Estimates for ideal, clean interfaces

Formula; Method; Remark; Interfacial work of separation [J/m²]
hexagonal WN(10-12)/cubic NaBr(110); estimated r2SCAN+rVV10; this method failed a lab check: work of separation; 1.07
KMgF3(110) (cubic perovskite structure) with a Rh(001) overlayer; estimated r2SCAN+rVV10; this method failed a lab check: a work of adhesion's change between two substrates; 0.71
orthorhombic RuGa2(010)/rhombohedral RbSmO2(10-11); estimated r2SCAN+rVV10; -; 0.8
trigonal Zr5Te6(11-20)/trigonal Ni2In3(01-11); estimated r2SCAN+rVV10; -; 1.58
γ′-Cu3Al(100)/cubic TmAu(111); estimated r2SCAN+rVV10; -; 2.62
Fddd TiSi2(001) on P4/nmm SrHCl(001); estimated r2SCAN+rVV10; this method failed a lab check: work of separation; 0.54
D03 LaMg3(100)/orthorhombic Ti9Se2(100); estimated r2SCAN+rVV10; -; 2.25
hexagonal YB2(10-11)/hexagonal Zr(10-11); estimated r2SCAN+rVV10; -; 3.16